Machine-learning estimates, not calculations

estimated DFT-HSE06 run on zincblende SiGe (space group F4̄3m), silver–sulfur complex (Ag(Ge)–S(Ge)), ordered alloy finished: binding energy (positive if they attract) (Fermi level at mid-gap) = 1.25 eV
surrogate DFT-HSE06 run on wurtzite GaN (space group P63mc), Be on Ga's site next to Sr on Ga's site finished: binding energy (positive if they attract) (Be_Ga(0) + Sr_Ga(+1) → Be_Ga–Sr_Ga(+1)) = 1.4 eV
ML-DFT-HSE06 run on α-Al₂O₃ (space group R3̄c), lithium–iron complex (Li(Al)–Feᵢ) (remark: shallow levels aren't counted) finished: transition level above valence band (0/-1) = 4.26 eV
surrogate DFT-HSE06 run on zircon-type HfSiO₄, beryllium–cadmium complex (Be(Si)–Cd(Hf)) (remark: shallow levels aren't counted) finished: transition level above valence band (-2/-3) = 2.33 eV
ML-predicted DFT-HSE06 run on monoclinic HfO₂, boron–cobalt complex (B(Hf)–Coᵢ) finished: binding energy (positive if they attract) (B_Hf(-1) + Co_i(-1) → B_Hf–Co_i(-2)) = 1.82 eV
surrogate DFT-HSE06 run on hexagonal La2O3 (space group P-3m1), Ti on La's site next to interstitial Co finished: binding energy (positive if they attract) (Ti_La(-1) + Co_i(0) → Ti_La–Co_i(-1)) = 0.67 eV
ML-estimated DFT-HSE06 run on wurtzite AlN, bromine–titanium complex (Br(N)–Ti(Al)) finished: binding energy (positive if they attract) (between neutral defects) = 1.1 eV
ML-estimated DFT-HSE06 run on 4H-SiC, chlorine incorporated on the silicon sublattice next to vanadium incorporated on the silicon sublattice finished: binding energy (positive if they attract) (Cl_Si(+2) + vanadium_Si(0) → Cl_Si–vanadium_Si(+2)) = 0.74 eV
ML-DFT-r2SCAN run on ZnTe (space group F-43m), Ru migration by the interstitial mechanism, zinc-blende, charge 0 finished: migration barrier = 0.69 eV
estimated DFT-r2SCAN run on bixbyite Sc₂O₃, cobalt diffusing interstitially, +2 charge state finished: migration barrier = 1.37 eV
surrogate DFT-HSE06 run on rutile SnO₂ (space group P4₂/mnm), calcium–hydrogen complex (Ca(Sn)–Hᵢ) finished: binding energy (positive if they attract) (between neutral defects) = 3.09 eV
estimated DFT-HSE06 run on zincblende BAs, platinum diffusing interstitially, neutral finished: migration barrier = 1.29 eV
ML-predicted DFT-HSE06 run on TiO2 (space group I41/amd), Ca migration by the vacancy mechanism, anatase, on Ti's site, paired with a vacancy of Ti, charge -6 finished: migration barrier = 2.3 eV
surrogate DFT-HSE06 run on h-BN (space group P6₃/mmc), fluorine–lithium complex (F(N)–Li(B)) (remark: shallow levels aren't counted) finished: transition level above valence band (-1/-2) = 5.08 eV
ML-estimated DFT-HSE06 run on cubic Y2O3 (space group Ia-3), Se on O's site next to interstitial vanadium (V, which isn't a vacancy) (remark: shallow levels aren't counted) finished: transition level above valence band (0/-1) = 5.13 eV
ML-predicted DFT-HSE06 run on diamond cubic Si (space group Fd-3m), interstitial Be next to interstitial Co (remark: shallow levels aren't counted) finished: transition level above valence band (+1/0) = 1.1 eV